Machine-learning estimates for known or invented materials:

When In0.25Al0.6875Ga0.0625As0.75P0.25/CdSe0.5625S0.4375, strained to In0.625Ga0.375P (001) is calculated with ML-HSE06 with spin–orbit coupling (remark: this method failed a lab check), the hole barrier from the first layer into the second is 0.54 eV.
We ran ML-HSE06 with spin–orbit coupling on ZnO/Al0.625In0.375N, strained to Mg0.25Zn0.75O (0001) (remark: this method failed a lab check) and found that its hole barrier from the first layer into the second is 0.05 eV.
We ran ML-HSE06 with spin–orbit coupling on Ga0.75In0.25As/Al0.1875Ga0.8125As0.75P0.25, strained to InP (001) (remark: this method failed a lab check) and found that its hole barrier from the first layer into the second is 0.06 eV.
We ran ML-HSE06 with spin–orbit coupling on Hg0.25Zn0.4375Mg0.3125S0.0625Se0.5625Te0.375/InP, strained to Zn0.5Cd0.5Se (001) (remark: this method failed a lab check) and found that its hole barrier from the first layer into the second is 0.11 eV.
When AlP/Al0.4375Ga0.5625As on GaAs(001) is calculated with ML-HSE06 with spin–orbit coupling (remark: this method failed a lab check), the hole barrier from the first layer into the second is -0.68 eV.
We ran ML-HSE06 with spin–orbit coupling on Al0.625Ga0.375As0.875Sb0.125/AlP0.3125As0.6875, strained to InP (001) (remark: this method failed a lab check) and found that its hole barrier from the first layer into the second is 0.39 eV.
We ran ML-HSE06 with spin–orbit coupling on InSb/Cd0.625Hg0.375Te, strained to CdTe (001) (remark: this method failed a lab check) and found that its hole barrier from the first layer into the second is 0.42 eV.
When Si0.125Ge0.8125Sn0.0625/Al0.5625Ga0.4375P0.1875Sb0.8125 on InAs(001) is calculated with ML-HSE06 with spin–orbit coupling (remark: this method failed a lab check), the hole barrier from the first layer into the second is 0.49 eV.
When In0.5Al0.125Ga0.375As0.6875P0.3125/GaAs on In0.375Al0.625As(001) is calculated with ML-HSE06 with spin–orbit coupling (remark: this method failed a lab check), the hole barrier from the first layer into the second is -0.30 eV.
We ran ML-HSE06 with spin–orbit coupling on InSb/In0.5Al0.375Ga0.125P, strained to Ge (110) (remark: this method failed a lab check) and found that its hole barrier from the first layer into the second is 2.07 eV.
When Zn0.8125Mg0.1875Se/AlAs0.375P0.5625Sb0.0625 on GaAs(001) is calculated with ML-HSE06 with spin–orbit coupling (remark: this method failed a lab check), the hole barrier from the first layer into the second is -0.61 eV.
We ran ML-HSE06 with spin–orbit coupling on GaAs/AlP0.4375As0.5625, strained to GaP0.4375Sb0.5625 (001) (remark: this method failed a lab check) and found that its hole barrier from the first layer into the second is 0.68 eV.
We ran ML-HSE06 with spin–orbit coupling on InP0.6875Sb0.3125/AlAs0.3125Sb0.6875 on InAs(001) (remark: this method failed a lab check) and found that its hole barrier from the first layer into the second is 0.05 eV.
When Ge0.875Si0.125/Ge0.21875Si0.78125, strained to Si (110) is calculated with ML-HSE06 with spin–orbit coupling (remark: this method failed a lab check), the hole barrier from the first layer into the second is 0.71 eV.
We ran ML-HSE06 with spin–orbit coupling on Cd0.5Zn0.5Se/Al0.5Ga0.5As0.125Sb0.875, strained to GaSb (001) (remark: this method failed a lab check) and found that its hole barrier from the first layer into the second is -1.13 eV.
When CdSe/Zn0.625Cd0.375Se0.375Te0.625, strained to ZnTe (110) is calculated with ML-HSE06 with spin–orbit coupling (remark: this method failed a lab check), the hole barrier from the first layer into the second is -0.56 eV.
When In0.6875Al0.3125P/GaAs0.6875P0.3125 on AlAs0.9375P0.0625(001) is calculated with ML-HSE06 with spin–orbit coupling (remark: this method failed a lab check), the hole barrier from the first layer into the second is -0.47 eV.
When Hg0.25Cd0.75S0.125Se0.875/Zn0.3125Mg0.6875Se0.1875Te0.8125, strained to ZnTe (110) is calculated with ML-HSE06 with spin–orbit coupling (remark: this method failed a lab check), the hole barrier from the first layer into the second is -0.21 eV.
We ran ML-HSE06 with spin–orbit coupling on AlAs0.9375Sb0.0625/Zn0.1875Cd0.125Mg0.6875Se on GaAs(001) (remark: this method failed a lab check) and found that its hole barrier from the first layer into the second is 1.20 eV.
We ran ML-HSE06 with spin–orbit coupling on GaP0.8125As0.1875/AlP, strained to AlAs0.1875P0.8125 (001) (remark: this method failed a lab check) and found that its hole barrier from the first layer into the second is 0.72 eV.
We ran ML-HSE06 with spin–orbit coupling on Ge0.9375Si0.0625/ZnSe, strained to Si (110) (remark: this method failed a lab check) and found that its hole barrier from the first layer into the second is 1.55 eV.
We ran ML-HSE06 with spin–orbit coupling on Ge0.75Si0.25/Ge0.53125Si0.46875, strained to Si (001) (remark: this method failed a lab check) and found that its hole barrier from the first layer into the second is 0.23 eV.
When Ga0.5625In0.4375As/ZnS0.3125Se0.5Te0.1875, strained to In0.3125Ga0.6875P (001) is calculated with ML-HSE06 with spin–orbit coupling (remark: this method failed a lab check), the hole barrier from the first layer into the second is 0.85 eV.
When Hg0.1875Cd0.8125Se0.875Te0.125/GaSb0.5625P0.4375, strained to InAs (001) is calculated with ML-HSE06 with spin–orbit coupling (remark: this method failed a lab check), the hole barrier from the first layer into the second is -0.87 eV.